# Properties predicted by machine learning (not calculations)

* ZnSTe (Te content 68.75%)–InGaAs (In content 50%) heterointerface on a (001) ZnSe substrate: ML-HSE06 + spin-orbit coupling (remark: this method failed a lab check) electron barrier from the first layer into the second -0.8 eV
* MgBe2Al2Ge3P8 (11-20) surface (P3m1, No. 156): an ML model of the study of adsorption in HSE06+D4 (starting from r2SCAN+rVV10's structures) adsorption energy of H by HSE06+D4 -0.4 eV
* Bi2SeS2 (30-1) surface (P2_1/m, No. 11), from the bulk band edges: ML-DFT-HSE06 ionization potential 5.8 eV
* AgBSeO (P-1, No. 2): ML-DFT-r2SCAN mean lattice thermal conductivity with one isotope of each element at 300 K by the Boltzmann equation in r2SCAN 1.0 W/(m K)
* LaCu3Te3 (R-3, No. 148), V_Te: ML-r2SCAN+rVV10 with HSE06 band edges (remark: further charges may be stable) transition level above valence band (0/-1) 0.9 eV
* Mg2SnO4 (Pbam, No. 55): ML-PBE0 (remark: without LO-TO splitting) highest zone-center phonon frequency 687 cm⁻¹
* CdZn2Be2Te5 (I-42d, No. 122): an ML model of an optimally tuned hybrid with spin-orbit coupling estimated band gap 2.8 eV
* MgSnP (R-3m, No. 166): ML-DFT-HSE06 estimated band gap 0.0 eV
* monoclinic Ag2SiS3(001) covered by cubic YZn(110): ML-r2SCAN+rVV10 (remark: this method failed a lab check) work of separation 1.8 J/m²
* Ge2IrO6 (Pmn2_1, No. 31): ML-DFT-r2SCAN estimated band gap 0.1 eV
* a-(Al2O3)0.786(MgO)0.214: ML-DFT-r2SCAN (remark: a learned potential made the glass) static dielectric constant 9
* Lu2NiO5 (C2/c, No. 15): ML-r2SCAN+U shear modulus 73 GPa